Calculated results with some random noise added

approximate HSE06 hybrid DFT run on monoclinic HfO2, Sr-Si pair (Sr_Hf–Si_Hf) (remark: the host may rearrange around Si_Hf–Sr_Hf(+1); a lower state of Si_Hf–Sr_Hf(+1) may be missing; the host may rearrange around Si_Hf–Sr_Hf(0)) finished: donor level (+/0) above E_v = 0.43 eV